Compound & Symmetry & System & Functional & Remark & Result \\
\hline
hexagonal YCu5(10-10)/orthorhombic Si2CN4(100) & - & - & ML-r²SCAN+rVV10 with HSE06 band edges & this method failed a lab check & hole injection barrier 3.12 eV \\
trigonal Cu2ZnAl & P3m1 & - & ML-r2SCAN meta-GGA & - & imaginary dielectric function ε2 (interband only) at 2 eV 21.2 \\
94GeO2·6HfO2 glass & - & - & ML-r²SCAN+rVV10 & a learned potential made the glass & avg. bond length 1.776 Å \\
orthorhombic Na3Tm(CO3)3 & Ama2 & at 300 kelvin & ML-r2SCAN meta-GGA & - & c-axis phonon thermal conductivity kph 1.15 W/mK \\
orthorhombic La4Ir3Te & Pmm2 & - & ML-r2SCAN meta-GGA & - & average sound velocity 1.75 km/s \\
rhombohedral ordered Hg0.5Cd0.5S & R-3m & at 300 kelvin & ML-r2SCAN meta-GGA & - & median free path of the heat carriers 24.8 nm \\
tetragonal SrMg9Ir2 & I4_1/amd & - & ML-r2SCAN meta-GGA & - & Poisson's ratio σ 0.289 \\
SrPdAgB2 & P4/nmm & - & ML-r2SCAN meta-GGA & - & crystal density 6.74 g cm⁻³ \\
orthorhombic Er2TiS5 & Pnma & at 300 kelvin & ML-r²SCAN+rVV10 & - & lattice thermal diffusivity 1.53 mm²/s \\
La8RuAl2 & C2/m & - & ML-r2SCAN meta-GGA & - & reflectance at 650 nm 61.7 % \\
tetragonal Ba2SiAs4 & I-42d & at 300 kelvin & ML-r2SCAN meta-GGA & - & median speed of heat-carrying phonons 1.81 km/s \\
tetragonal Bi5CuAu4 & P4/mmm & - & ML-r2SCAN meta-GGA & - & d ln M/d ln V 2.32 \\
cubic NiAl(111)/orthorhombic LaScO3(100) & - & - & ML-r²SCAN+rVV10 with HSE06 band edges & this method failed a lab check & hole injection barrier 3.91 eV \\
orthorhombic Ba2Mg3Cu2Rh4W & Amm2 & - & ML-r2SCAN meta-GGA & - & imaginary dielectric function ε2 (interband only) at 1 eV 30.4 \\
monoclinic Ru2Fe3Pt4 & C2/m & - & ML-r2SCAN meta-GGA & - & cohesive energy 5.63 eV/atom \\
tetragonal MoW2O6 & P4_2/m & - & ML-r²SCAN+U and HSE06 & - & αe 17.4 Å³ per formula unit \\
orthorhombic Al5Cu15P6Ir4 & Fmmm & - & ML-r²SCAN+rVV10 & - & stiffness matrix element C33 245 GPa \\
tetragonal Zr2FeSnAg2 & I-42d & - & ML-r2SCAN meta-GGA & - & F_vib including zero-point energy at 100 K 22.2 meV atom⁻¹ \\
orthorhombic Cu3SbF12 & Cmmm & - & ML-r2SCAN meta-GGA & - & ΔEf with SOC -1.99 eV/atom \\
orthorhombic BaVO3Cl & Pnma & - & ML-r2SCAN meta-GGA & - & polaron mass for holes 8.6 m_0 \\
orthorhombic Sc2CoB6 & Pbam & neutral vacancy on the B sublattice, B-rich limit & ML-r2SCAN meta-GGA & - & ΔEf without atomic relaxation 2.43 eV \\
NiPd2AuIn4 & R-3m & - & ML-r2SCAN meta-GGA & - & reflectivity at the bottom of the spectral dip 52.0 % \\
monoclinic ordered Se0.5S1.5Cd & Cc & substitutional Bi impurity at the Se site & ML-r²SCAN+rVV10, against HSE06's band edges & - & trap depth of the deepest defect level, relative to the nearest band edge 0.91 eV \\
monoclinic Cs2LiThBr7Cl2 & C2/m & - & ML-r²SCAN + spin-orbit coupling & - & hole-band spin splitting 0.00 meV \\